Estimates, from a fitted model

Columns: ML-estimated thermal conductivity [W/(m K)]; ML-estimated volume per atom [Å³]
NiAsPd = 11 13.6
copper cobalt tin sulfide CuCo₀.₇Sn₁.₃S₄ (Fd3̄m, #227) = 1.2 19.0
cadmium manganese telluride Cd₀.₁Mn₀.₉Te = 1.6 27
As₂Pt₂Sm = 13 18.3
intermetallic LiCdBi = 2.5 26
Ge₄NiSi₃ = 28 17.8
GdFeO2.9N0.1 = 4.3 11.6
sodium lead oxide Na₈PbO₆ (R3̄, #148) = 3.5 13.7
aluminum selenide AlSe = 14 24
In₈S₅.₆₁Se₉.₃₉ = 1.2 25
Cr₂N₁₂S₃ = 4.6 15.9
CuHfF6 = 2.3 14.7
KCl₀.₉₈Br₀.₀₂ (Fm3̄m, #225) = 5.0 31
Pr2SiS5 = 1.3 22
cadmium indium selenide Cd₅In₂Se₈ = 2.5 28
beryllium tin arsenide Be₂SnAs₄ = 5.1 19.7
iron boride Fe₃B₄ = 26 7.9
K₂Se₂.₇S₀.₃ = 0.66 31
Ge2S = 4.5 21
Y1.2Sm1.8Ga5O12 = 4.6 12.1
rubidium cobalt vanadium oxide RbCoVO₅ (Pna2₁, #33) = 1.7 15.5
S₀.₇Se₀.₃ (P3₁21, #152) = 1.8 26
gold tin phosphide Au₃SnP₇ = 3.1 19.3
beryllium silver arsenide BeAgAs = 3.2 15.5